Rough figures, taken from calculations and perturbed at random

| Compound | Space group | Case | Method | Remark | Result |
|---|---|---|---|---|---|
| monoclinic HfO2 | P21/c | Al on Hf's site next to Lu on Hf's site | approximate HSE06 | the host may rearrange around Al_Hf–Lu_Hf(0) | 0/-2 level relative to the VBM 0.81 eV |
| 4H-SiC | - | complex of one B atom in place of a host Si atom and a single Sc atom replacing Si at nearest-neighbour separation | approximate HSE06 | at or just beyond a band edge in HSE06 | thermodynamic charge transition level (+1/0) from the valence band 0.22 eV |
| wurtzite GaN | - | complex of substitutional arsenic on the nitrogen sublattice and a nitrogen vacancy | approximate HSE06 | - | +1/0 level, VBM-referenced 2.8 eV |
| HfZrO4 | Pc | substitutional Y on the Hf site and the N_O substitutional defect side by side, an ordered alloy | approximate HSE06 | - | energy of the +3/+2 transition above the valence band top 1.83 eV |
| rutile GeO2 | - | H at an interstitial site directly beside a single H interstitial | approximate HSE06 | at or just beyond a band edge in HSE06 | transition level for +2/0 relative to the VBM 4.32 eV |